1. Ca4V2O9 in P-3c1: ML-r2SCAN (remark: without LO-TO splitting) highest optical phonon frequency at Γ 754 cm⁻¹
2. PaMnSbPd2F15 in P321: ML-r2SCAN enthalpy of formation -2.68 eV/atom
3. NaCuSe2 in Pnnm: ML-HSEsol static dielectric constant κ 12.1
4. ordered Hf<sub>0.25</sub>Zr<sub>0.75</sub>Pd in Pm: ML-r2SCAN incompressibility 147 GPa
5. N<sub>2</sub>O<sub>7</sub>W in Cm: ML-HSE06 high-frequency relative permittivity 2.95
6. C<sub>5</sub>H<sub>11</sub>F<sub>4</sub>N<sub>2</sub>P in P-1: ML-r²SCAN, without spin-orbit coupling, averaged at 300 K, over all directions ⟨m<sub>h</sub>*⟩ 7.9 m₀
7. silver magnesium indium telluride AgMg<sub>2</sub>InTe<sub>4</sub> in I-42m, Ge<sub>Mg</sub>: ML-r²SCAN+rVV10 with HSE06 band edges (remark: further charges may be stable) (0/1-) CTL above the VBM 1.90 eV
8. terbium gallium oxide TbGaO<sub>3</sub> in Ia-3: ML-r2SCAN incompressibility 175 GPa
9. potassium barium neptunium oxide K<sub>2</sub>Ba<sub>2</sub>NpO<sub>6</sub> in C2/m: ML-r2SCAN estimated band gap E<sub>g</sub> 2.32 eV
10. Bi<sub>2</sub>La<sub>4</sub>MgNbO<sub>18</sub>W<sub>2</sub> in Pmm2: ML-r2SCAN electron effective mass m* 2.07 m₀
11. amorphous Si<sub>26.1</sub>Ga<sub>4</sub>Nb<sub>3.3</sub>O<sub>66.6</sub>: ML-r²SCAN+rVV10 (remark: a learned potential made the glass) energy of formation -2.84 eV/atom
12. Cr<sub>2</sub>MgO<sub>14</sub>P<sub>4</sub> (001) in P-1, from the bulk band edges: ML-HSE06 ionization potential (IP) 8.43 eV
13. intermetallic Cu<sub>13</sub>Al<sub>3</sub> in Amm2: ML-r²SCAN, quasi-harmonic to first order r²SCAN orientation-averaged coefficient of linear thermal expansion at 300 K 14.8 ppm/°C
14. Hg<sub>0.6875</sub>Zn<sub>0.1875</sub>Cd<sub>0.125</sub>S<sub>0.0625</sub>Te<sub>0.9375</sub>/CdTe heterostructure (substrate: GaSb(110)): ML-HSE06 + SOC (remark: this method failed a lab check) VBM of Hg<sub>0.6875</sub>Zn<sub>0.1875</sub>Cd<sub>0.125</sub>S<sub>0.0625</sub>Te<sub>0.9375</sub> relative to CdTe 0.24 eV
15. copper nickel silicide Cu<sub>2</sub>NiSi in P-3m1: ML-r2SCAN incompressibility 178 GPa
16. GaO<sub>12</sub>P<sub>3</sub>Zr<sub>2</sub> in R-3c, Sc<sub>Ga</sub>: ML-r²SCAN with HSE06 band edges (remark: further charges may be stable) (0/1-) CTL above the VBM 4.82 eV
17. promethium oxide Pm<sub>5</sub>O<sub>2</sub> in C2/m: ML-PBEsol shear modulus G 28.9 GPa
18. titanium tin platinum oxide Ti<sub>12</sub>SnPt<sub>2</sub>O<sub>30</sub> in C222: ML-r2SCAN static dielectric constant κ 42.4
19. cubic Ar(110)/tetragonal Ba<sub>3</sub>SiO<sub>5</sub>(112) heterointerface: ML-r²SCAN+rVV10 with HSE06 band edges VBM of Ar relative to Ba<sub>3</sub>SiO<sub>5</sub> -7.08 eV
20. hafnium in P6<sub>3</sub>/mmc, dilute solid solution of silicon: ML-r2SCAN ΔH<sub>sol</sub> (elemental solute reference) -0.59 eV
21. Mg<sub>3</sub>N<sub>4</sub>SiSr in I4<sub>1</sub>/a, Mn<sub>Mg</sub>: ML-HSE06 (remark: further charges may be stable) (1+/0) CTL above the VBM 1.25 eV
22. Bi(0001) in contact with ZrO<sub>2</sub>(001) (tetragonal zirconia structure): ML-r²SCAN+rVV10 (remark: this method failed a lab check) work of separation (WoS) 0.35 J m⁻²
23. bilayer ScCuAs2Se6: ML-r²SCAN+rVV10 (remark: this method failed a lab check) interlayer separation energy 0.291 J m⁻²
24. magnesium orthosilicate in I-42d, Pr<sub>Mg</sub>: ML-r²SCAN with HSE06 band edges (remark: further charges may be stable; 4f levels left out) (1+/0) CTL above the VBM 5.71 eV